Estimates for ideal, clean interfaces

GaAs(110) covered by ZnWO$_{4}$(110) | ML-r2SCAN+rVV10 | work of separation W$_{sep}$ 0.7 J/m2
InGaSb$_{2}$(112) [zincblende (110)] covered by NbB(001) | ML-r2SCAN+rVV10 (remark: this method failed a lab check: work of separation) | work of separation W$_{sep}$ 2 J/m2
RuAs$_{2}$(010) covered by AgGaSe$_{2}$(103) | ML-r2SCAN+rVV10 | work of separation W$_{sep}$ 1 J/m2
NiSi$_{3}$P$_{4}$(100) covered by Fe$_{2}$B(001) | ML-r2SCAN+rVV10 (remark: this method failed a lab check: work of separation) | work of separation W$_{sep}$ 3.2 J/m2
SrSe(100) covered by AlTaO$_{4}$(001) | ML-r2SCAN+rVV10 | work of separation W$_{sep}$ 0.8 J/m2
RhSi(110) covered by HfN(100) | ML-r2SCAN+rVV10 | work of separation W$_{sep}$ 2.3 J/m2
SrGeTeO$_{6}$(0001) covered by Na$_{3}$As(0001) | ML-r2SCAN+rVV10 | work of separation W$_{sep}$ 1.4 J/m2
Ti$_{3}$SiC$_{2}$(0001) covered by Hf$_{5}$Ge$_{3}$(0001) | ML-r2SCAN+rVV10 | work of separation W$_{sep}$ 4.2 J/m2
DyCl$_{3}$(010) covered by LiF(100) | ML-r2SCAN+rVV10 | work of separation W$_{sep}$ 0.2 J/m2
Ta$_{4}$N$_{5}$(100) covered by hexagonal NbN(10$\bar{1}$0) | ML-r2SCAN+rVV10 | work of separation W$_{sep}$ 2.2 J/m2
Im-3m V(111) on Ibam Ba2ZnBi2(011) | ML-r2SCAN+rVV10 (remark: this method failed a lab check: work of separation) | work of separation W$_{sep}$ 1.9 J/m2
Fd-3m HfW2(110) on Pnma La2TiO5(001) | ML-r2SCAN+rVV10 (remark: this method failed a lab check: work of separation) | work of separation W$_{sep}$ 2.3 J/m2